Output of a DFT surrogate

[ML-r²SCAN with hybrid band edges] amorphous TaLuO4 on GaN (remark: a learned potential made the glass; this method failed a lab check): CBO (TaLuO4 relative to GaN) = 1.62 eV
[ML-r²SCAN with hybrid band edges] a-HfTiO4–1L WSe2 interface (remark: a learned potential made the glass; this method failed a lab check): CBO (HfTiO4 relative to WSe2) = 0.34 eV
[ML-r²SCAN with hybrid band edges] a-Ba2Sm2O5–GaN interface (remark: a learned potential made the glass; this method failed a lab check; 4f levels left out): CBO (Ba2Sm2O5 relative to GaN) = 1.11 eV
[ML-r²SCAN with hybrid band edges] a-Lu0.5Ho0.5O0.91N0.39–GaN interface (remark: a learned potential made the glass; this method failed a lab check; 4f levels left out): CBO (Lu0.5Ho0.5O0.91N0.39 relative to GaN) = 0.87 eV
[ML-r²SCAN with hybrid band edges] a-Sc0.7Si0.3O1.65–4H-SiC interface (remark: a learned potential made the glass; this method failed a lab check): CBO (Sc0.7Si0.3O1.65 relative to 4H-SiC) = 1.35 eV
[ML-r²SCAN with hybrid band edges] a-Ti0.7Si0.3O1.71N0.19–4H-SiC interface (remark: a learned potential made the glass; this method failed a lab check): CBO (Ti0.7Si0.3O1.71N0.19 relative to 4H-SiC) = 0.01 eV
[ML-r²SCAN with hybrid band edges] a-Ta0.6Tm0.4O2.1–4H-SiC interface (remark: a learned potential made the glass; this method failed a lab check; 4f levels left out): CBO (Ta0.6Tm0.4O2.1 relative to 4H-SiC) = 0.33 eV
[ML-r²SCAN with hybrid band edges] amorphous La0.5Sm0.5O1.09N0.27 on 4H-SiC (remark: a learned potential made the glass; this method failed a lab check; 4f levels left out): CBO (La0.5Sm0.5O1.09N0.27 relative to 4H-SiC) = -0.26 eV
[ML-r²SCAN with hybrid band edges] a-In2Si2O7–4H-SiC interface (remark: a learned potential made the glass; this method failed a lab check): CBO (In2Si2O7 relative to 4H-SiC) = -0.76 eV
[ML-r²SCAN with hybrid band edges] amorphous Ga2Mg2O5 on GaSb (remark: a learned potential made the glass; this method failed a lab check): CBO (Ga2Mg2O5 relative to GaSb) = 0.86 eV
[ML-r²SCAN with hybrid band edges] a-Hf0.6Sc0.4O1.8–4H-SiC interface (remark: a learned potential made the glass; this method failed a lab check): CBO (Hf0.6Sc0.4O1.8 relative to 4H-SiC) = 0.77 eV
[ML-r²SCAN with hybrid band edges] a-Y0.7Ga0.3O1.29N0.14–GaAs interface (remark: a learned potential made the glass; this method failed a lab check): CBO (Y0.7Ga0.3O1.29N0.14 relative to GaAs) = 1.41 eV
[ML-r²SCAN with hybrid band edges] amorphous Ca0.9Ge0.1O1.1 on InGaAs2 (remark: a learned potential made the glass; this method failed a lab check): CBO (Ca0.9Ge0.1O1.1 relative to InGaAs2) = 2.21 eV
[ML-r²SCAN with hybrid band edges] a-Y0.5Hf0.5O1.27N0.32–4H-SiC interface (remark: a learned potential made the glass; this method failed a lab check): CBO (Y0.5Hf0.5O1.27N0.32 relative to 4H-SiC) = 0.17 eV
[ML-r²SCAN with hybrid band edges] a-Sn0.9Al0.1O1.95–GaN interface (remark: a learned potential made the glass; this method failed a lab check): CBO (Sn0.9Al0.1O1.95 relative to GaN) = -1.05 eV
[ML-r²SCAN with hybrid band edges] a-Al0.8Y0.2O1.5–InP interface (remark: a learned potential made the glass; this method failed a lab check): CBO (Al0.8Y0.2O1.5 relative to InP) = 2.79 eV